Calculated results with some random noise added

Crystal & Space group & System & Theory & Remark & Result \\
\hline
ordered ferroelectric hafnium zirconate & - & migration of the hydrogen interstitial, q = -1 & approximate DFT (r2SCAN) & - & migration energy along [0 0 1] 0.74 eV \\
wurtzite beryllium monoxide & - & migration of the bromine interstitial, q = +1 & approximate hybrid DFT (HSE06) & - & 2D migration barrier in the (0 0 1) plane 1.97 eV \\
cubic diamond (carbon) & - & monovacancy (VC) & approximate hybrid DFT (HSE06) & - & (−/2−) CTL above the VBM 4.59 eV \\
wurtzite aluminium nitride & - & germanium-on-aluminum substitution next to a zirconium-on-aluminum substitution (GeAl–ZrAl) & approximate hybrid DFT (HSE06) & - & binding energy of the complex (Ge(Al)• + Zr(Al)• ⇌ (Ge(Al)-Zr(Al))••, positive = bound) -0.54 eV \\
garnet Y3Al5O12 & - & migration of the bromine interstitial, q = +1 & approximate DFT (r2SCAN) & - & migration barrier in all three dimensions 0.61 eV \\
hafnon (hafnium(IV) silicate) & - & antisite silicon on the hafnium sublattice next to a hafnium monovacancy (SiHf–VHf) & approximate hybrid DFT (HSE06) & the host may rearrange around Si_Hf–v_Hf(+1) & (+/0) CTL below the CBM 6.52 eV \\
zinc-blende ZnSe & F-43m & Al on Zn's site next to N on Se's site & approximate hybrid DFT (HSE06) & - & binding energy of the complex (neutral defects, positive = bound) 3.2 eV \\
alpha-quartz silicon(IV) oxide & P3221 & oxygen monovacancy next to hydrogen at an interstitial site (V(O)–H(i)) & approximate hybrid DFT (HSE06) & - & (+/−) CTL above the VBM 5.13 eV \\
diamond cubic elemental silicon & Fd-3m & phosphorus on a lattice site next to zinc on a lattice site (PSi–ZnSi) & approximate hybrid DFT (HSE06) & at or just beyond a band edge in HSE06 & (+/0) CTL above the VBM 0 eV \\
beta-gallium sesquioxide & C2/m & carbon-on-oxygen substitution next to lithium at an interstitial site (C(O)–Li(i)) & approximate hybrid DFT (HSE06) & C_O–Li_i(+5) may not be converged; the host may rearrange around C_O–Li_i(+5); C_O(+5) may not be converged & binding energy of the complex (Fermi level at the host's own trapped hole's level, positive = bound) -1.85 eV \\
alpha-Al2O3 & R-3c & C on Al's site next to a vacancy of Al & approximate hybrid DFT (HSE06) & - & (+/0) CTL below the CBM 6.91 eV \\
GeO2 & P3121 & Ga migration by the interstitial mechanism, α-quartz, charge +1 & approximate hybrid DFT (HSE06) & The lowest form's or the saddle's largest moves, in the smaller cell and then in HSE06, add up to over 0.8 Å, so HSE06's value is less sure & migration energy along [0 0 1] 1 eV \\
zincite (zinc monoxide) & - & nitrogen-on-oxygen substitution next to hydrogen at an interstitial site (N(O)–H(i)) & approximate hybrid DFT (HSE06) & - & binding energy of the complex (N(O)× + H(i)• ⇌ (N(O)-H(i))•, positive = bound) 0.54 eV \\
fluorite-type calcium difluoride & - & migration of the bromine interstitial, q = -1 & approximate DFT (r2SCAN) & - & 2D migration barrier in the (1 1 1) plane 0.52 eV \\
bulk 2H-tungsten(IV) sulfide & - & migration of the gold interstitial, q = +1 & approximate DFT (r2SCAN) & r2SCAN's barrier changed by -0.10 eV from the smaller supercell to the larger, so it may not be converged in the cell's size & 2D migration barrier in the (0 0 1) plane 0.02 eV \\
indium gallium zinc oxide & P2/m & nitrogen-on-oxygen substitution next to a silicon-on-gallium substitution (NO–SiGa), ordered alloy phase & approximate hybrid DFT (HSE06) & - & (2+/+) CTL above the VBM 0.33 eV \\
monoclinic zirconium(IV) oxide & - & carbon-on-oxygen substitution next to a fluorine-on-oxygen substitution (CO–FO) & approximate hybrid DFT (HSE06) & the host may rearrange around C_O(+4) & binding energy of the complex (C(O)•••• + F(O)• ⇌ (C(O)-F(O))•••••, positive = bound) 0.55 eV \\
c-diindium trioxide & - & carbon-on-oxygen substitution next to hydrogen at an interstitial site (C(O)–H(i)) & approximate hybrid DFT (HSE06) & the host may rearrange around C_O–H_i(+3) & (3+/+) CTL above the VBM 1.71 eV \\
boron nitride & F-43m & hydrogen at an interstitial site (H(i)) & approximate hybrid DFT (HSE06) & - & (0/−) CTL above the VBM 3.89 eV \\
zinc-blende SiGe & F-43m & P on Ge's site next to P on Ge's site, an ordered alloy & approximate hybrid DFT (HSE06) & P_Ge–P_Ge can rearrange into a lower defect & binding energy of the complex (P(Ge)• + P(Ge)• ⇌ (P(Ge)-P(Ge))••, positive = bound) -0.46 eV \\
polar orthorhombic hafnium(IV) oxide & - & vacancy-mediated sulfur diffusion on the oxygen sublattice, q = 0 & approximate hybrid DFT (HSE06) & At the highest saddle the closed shell isn't the lowest electronic state & migration energy along [1 0 0] 2.81 eV \\
wurtzite gallium mononitride & - & migration of the hafnium interstitial, q = +4 & approximate DFT (r2SCAN) & In r2SCAN a form with the displaced host atom further from the guest, or the host further rearranged, lies up to 0.2 eV below the lowest compact form & 2D migration barrier in the (0 0 1) plane 1.86 eV \\
hexagonal lanthanum sesquioxide & P-3m1 & nitrogen-on-oxygen substitution next to a nitrogen-on-oxygen substitution (NO–NO) & approximate hybrid DFT (HSE06) & a level of N_O–N_O may be missing & (3+/2+) CTL above the VBM 2.74 eV \\
diamond-cubic germanium & - & vacancy-mediated carbon diffusion on the germanium sublattice, q = 0 & approximate DFT (r2SCAN) & The final single points moved r2SCAN's barrier by -0.16 eV, so it depends on the k-points, or on which electronic state a run finds; At the lowest form or the saddle a carrier is only weakly bound, and spreads over much of the supercell & migration barrier in all three dimensions 2.02 eV \\
rock-salt zirconium(III) nitride & - & vacancy-mediated rhenium diffusion on the zirconium sublattice & approximate DFT (r2SCAN) & The lowest form has the vacancy as far from the guest as the definition allows, so they may repel, and be kept together only by the definition & migration barrier in all three dimensions 3.49 eV \\
rhombohedral lanthanum aluminium oxide & - & migration of the sulfur interstitial, q = -2 & approximate hybrid DFT (HSE06) & - & migration barrier in all three dimensions 1.63 eV \\
cubic gallium monophosphide & - & magnesium-on-gallium substitution next to a zinc-on-gallium substitution (MgGa–ZnGa) & approximate hybrid DFT (HSE06) & - & binding energy of the complex (E_F = E_v + E_g/2, positive = bound) -0.06 eV \\
C-type yttrium sesquioxide & - & germanium-on-yttrium substitution next to a silicon-on-yttrium substitution (GeY–SiY) & approximate hybrid DFT (HSE06) & - & binding energy of the complex (Ge(Y)• + Si(Y)• ⇌ (Ge(Y)-Si(Y))••, positive = bound) 0.17 eV \\
4H-carborundum & P63mc & nitrogen at an interstitial site next to oxygen at an interstitial site (N(i)–O(i)) & approximate hybrid DFT (HSE06) & N_i–O_i can rearrange into a lower defect; the host may rearrange around N_i–O_i(+1) & (+/−) CTL above the VBM 2.13 eV \\
zinc-blende indium monophosphide & - & migration of the silicon interstitial, q = +2 & approximate hybrid DFT (HSE06) & - & migration barrier in all three dimensions 1.36 eV \\
cubic scandium sesquioxide & - & silicon-on-scandium substitution next to a scandium monovacancy (SiSc–VSc) & approximate hybrid DFT (HSE06) & - & binding energy of the complex (n-type limit, E_F = E_c, positive = bound) -0.22 eV \\
fcc elemental rhodium & - & migration of the fluorine interstitial & approximate DFT (r2SCAN) & - & migration barrier in all three dimensions 0.81 eV \\